Estimates, from a fitted model

The room-temperature ML-estimated highest zone-centre phonon frequency of Cl4 Cs1 In1 comes to 326 cm-1.

entry: Au0.6Rh0.4SbTe | ML-estimated highest optical mode frequency | 190 cm-1